compound & space group & case & theory & remark & result \\
\hline
C$_{18}$H$_{11}$ICl$_2$N$_2$O & No. 2 & - & ML-HSE06 & - & estimated band gap 3.19 eV \\
La5Si3 on ZnO(0001) & - & - & ML-r²SCAN & - & energy per unit interface area -4.13 J/m2 \\
YCrO$_3$ (100) [Pnma] covered by TmOI (001) [P4/nmm], coincidence cell 3 & - & - & ML-r2SCAN+rVV10 & this method failed a lab check & work of separation 0.34 J/m2 \\
RaGeSe$_2$ & No. 143 & - & ML-r2SCAN+rVV10 & - & κ$_L$ (avg., isotopically pure, 300 K, r2SCAN-BTE) 0.91 W/(m K) \\
C8H7N3S2 & P212121 & neutral N vacancy, N-rich & ML-r²SCAN & - & energy of formation 1.00 eV \\
W$_2$Zn$_9$Ga$_3$ & No. 164 & - & ML-r2SCAN, from the Fermi surface & - & average plasma frequency 4.24 eV \\
NiAl (110)/1L-MoSe$_2$ & - & - & ML-r2SCAN+rVV10 with HSE06 band edges & this method failed a lab check & electron barrier height 0.68 eV \\
PtTi$_9$O$_{20}$ & No. 65 & T/K = 300 & ML-r²SCAN & - & lattice thermal conductivity κ$_l$ in the absence of isotopic disorder 4.8 W/(m K) \\
non-crystalline Te$_{0.82}$Bi$_{0.18}$ & - & - & ML-r2SCAN+rVV10 & a learned potential made the glass & E 20.3 GPa \\
Cu (111)/1L-ZrSe$_3$ & - & - & ML-r2SCAN+rVV10 & - & unrelaxed W$_{sep}$ 1.52 J/m2 \\
LaCrBPO$_7$ & No. 2 & - & ML-r2SCAN+U & - & estimated band gap 2.98 eV \\
Ca$_3$YPb$_3$AuO$_9$ & No. 5 & - & ML-r²SCAN & - & static dielectric constant κ 22.5 \\
monolayer SnSe on PtTe2 & - & - & ML-r2SCAN+rVV10 & - & unrelaxed W$_{sep}$ 0.39 J/m2 \\
LaPtAl$_2$Ge & No. 107 & - & ML-r²SCAN & - & modulus of rigidity 60 GPa \\
BaPdIr$_4$ & No. 216 & - & ML-HSE06 & - & estimated band gap 0.00 eV \\
La2Mg2CuSn5Ir2Pd3 & Pbcm & - & ML-r²SCAN & - & estimated band gap 0.00 eV \\
Li$_3$UN$_3$ & No. 107 & neutral U vacancy defect, U-rich regime & ML-r²SCAN & - & energy of formation 10.17 eV \\
(112)-oriented LaFeGa$_2$ surface & No. 63 & - & ML-r²SCAN & - & WF 3.57 eV \\
amorphous Hf49Nb48Zr3 oxide & - & - & ML-r2SCAN+rVV10 & a learned potential made the glass & E 106 GPa \\
HgGaF$_5$ & No. 14 & - & ML-HSE06 & - & estimated band gap 4.30 eV \\
Ag$_3$PO$_4$ (110) [P$\bar{4}$3n] covered by Li$_2$Se (110) [Fm$\bar{3}$m] & - & - & ML-r2SCAN+rVV10 & this method failed a lab check & work of separation 1.26 J/m2 \\
C10H15N3O4 & Pc & - & ML-r2SCAN, quasi-harmonic to first order & - & r2SCAN-calculated average linear thermal expansivity at T = 300 K 23.5 ×10⁻⁶ K⁻¹ \\
Ni$_5$Ga$_2$Al & No. 139 & - & ML-r²SCAN & - & estimated band gap 0.00 eV \\
ScTi5Co6 & Immm & - & ML-r²SCAN & - & Drude plasma energy ħΩ_p 3.70 eV \\
Sc2RhZr3 & Pmm2 & - & ML-r²SCAN & - & formation enthalpy -0.29 eV/atom \\
ordered CdS$_{0.75}$Se$_{0.25}$ & No. 25 & neutral S vacancy defect, S-rich regime & ML-r2SCAN+rVV10 & - & energy of formation 2.86 eV \\
amorphous Si72Ti22Y6 oxide & - & - & an ML model of a learned potential & - & density 2.57 g/cm³ \\
Au$_{11}$H$_{11}$N$_3$O$_2$ & No. 9 & - & ML-HSE06 & - & estimated band gap 0.00 eV \\
β-In$_{0.25}$Ga$_{1.75}$O$_3$/β-Al$_{0.75}$Ga$_{1.25}$O$_3$ interface (substrate: β-In$_{0.5}$Ga$_{1.5}$O$_3$(001)) & - & - & an ML model of a dielectric-dependent hybrid+SOC & this method failed a lab check & conduction band offset of the second layer with respect to the first layer 0.65 eV \\
(01$\bar{1}$5)-oriented Tl$_6$Ge$_2$O$_7$ surface & No. 167 & - & ML-r²SCAN & - & specific surface energy 0.19 J/m2 \\
Ce$_2$TiS$_6$ & No. 12 & - & an ML model of an optimally tuned hybrid with spin-orbit coupling & - & estimated band gap 1.42 eV \\
TiCu$_3$ & No. 63 & - & ML-r²SCAN & - & ρ(300 K) 24.4 uOhm cm \\